Surrogate-model predictions

tetragonal V3B2(100)/cubic Co2MnGa(110) by estimated r²SCAN+rVV10 → work of separation per unit area 4.94 J/m2
cubic AlAs(110)/cubic BaZrO3(110) by estimated r²SCAN+rVV10 → work of separation per unit area 1.71 J/m2
tetragonal TiAl(001)/tetragonal Si3Ge(210) [diamond structure (310)] by estimated r²SCAN+rVV10 (remark: this method failed a lab check: work of separation) → work of separation per unit area 3.81 J/m2
P6/mmm YB2(10-11) on Fm-3m Ir(111) by estimated r²SCAN+rVV10 → work of separation per unit area 4.12 J/m2
cubic V3Si(100)/trigonal CdAs2O6(10-12) by estimated r²SCAN+rVV10 (remark: this method failed a lab check: work of separation) → work of separation per unit area 3.83 J/m2
CsCl-type TbMg(110)/chalcopyrite AgAlTe2(101) by estimated r²SCAN+rVV10 (remark: this method failed a lab check: work of separation) → work of separation per unit area 1.48 J/m2
orthorhombic Cu2SnTe3(101)/rhombohedral Sb2Te3(0001) by estimated r²SCAN+rVV10 (remark: this method failed a lab check: work of separation) → work of separation per unit area 0.4 J/m2
CaF2-type NiSi2(110)/hexagonal Ti2AlC(0001) by estimated r²SCAN+rVV10 → work of separation per unit area 4.34 J/m2
tetragonal CoSn2(110)/monoclinic MgMoO4(110) by estimated r²SCAN+rVV10 (remark: this method failed a lab check: work of separation) → work of separation per unit area 0.39 J/m2
cubic CuI(110)/cubic ZnAl2O4(110) by estimated r²SCAN+rVV10 → work of separation per unit area 0.73 J/m2
sillenite-type Bi12SiO20(100)/B1 NaI(100) by estimated r²SCAN+rVV10 → work of separation per unit area 0.47 J/m2
P42/nmc HfO2(101) on P63mc ZnO(0001)B by estimated r²SCAN+rVV10 → work of separation per unit area 2.42 J/m2
P42/mnm IrO2(100) on Pnma CaZrO3(100) by estimated r²SCAN+rVV10 (remark: this method failed a lab check: work of separation) → work of separation per unit area 2.42 J/m2
Pmmn Ag3Sn(001) on Pnnm CuSe2(101) by estimated r²SCAN+rVV10 → work of separation per unit area 0.89 J/m2
rhombohedral PdCoO2(01-12)/cubic PbSe(110) by estimated r²SCAN+rVV10 (remark: this method failed a lab check: work of separation) → work of separation per unit area 1.14 J/m2
hexagonal PbI2(0001)/InSe(0001) (P63/mmc) by estimated r²SCAN+rVV10 → work of separation per unit area 0.17 J/m2